Machine-learning estimates, not calculations

Formula  Space group  System  Method  Result
wurtzite AlN  -  (H_i–W_Al) defect complex  surrogate HSE06 hybrid DFT  binding energy E_b (Fermi energy at the conduction band edge, isolated defects minus complex) 0.13 eV
3C-SiC  F-43m  Be on C's site next to Ge on Si's site  ML-HSE06 hybrid DFT  binding energy E_b ((Be_C-Ge_Si)^{+1} from Be_C^{+1} + Ge_Si^{0}, isolated defects minus complex) 0.47 eV
wurtzite GaN  P63mc  C on N's site next to Ca on Ga's site  ML-HSE06 hybrid DFT  binding energy E_b ((C_N-Ca_Ga)^{+2} from C_N^{+1} + Ca_Ga^{+1}, isolated defects minus complex) 2.18 eV
θ-Al2O3  No. 12  (Zr_Al–W_Al) defect complex  ML-estimated HSE06 hybrid DFT  binding energy E_b ((W_Al-Zr_Al)^{0} from W_Al^{0} + Zr_Al^{0}, isolated defects minus complex) 0.89 eV
polar orthorhombic HfO2  No. 29  (N_i–Cu_i) defect complex  ML-predicted HSE06 hybrid DFT  binding energy E_b ((Cu_i-N_i)^{+1} from Cu_i^{+1} + N_i^{0}, isolated defects minus complex) 0.54 eV
zinc-blende AsGa  -  (Li_Ga–Al_Ga) defect complex  ML-predicted HSE06 hybrid DFT  binding energy E_b ((Al_Ga-Li_Ga)^{-1} from Al_Ga^{0} + Li_Ga^{-1}, isolated defects minus complex) 0.02 eV